Estimates, from a fitted model

Columns: ML-estimated melting point T_m [K]; ML-estimated bulk modulus K [GPa]; ML-estimated thermal conductivity [W/m·K]
Er2TiO5: 2326, 145, 3.78
Na₃LaCl₆: 854, 22.4, 1.04
LiSCN: 554, 14.8, 3.89
As₄O₇: 607, 21.0, 2.53
TaMo₂: 2858, 256, 71
Zr0.6Sn0.4Br2.87: 659, 13.6, 0.61
ErTi (Im3̄m): 1589, 61, 14.6
Re₃O₇F₇: 426, 15.4, 1.59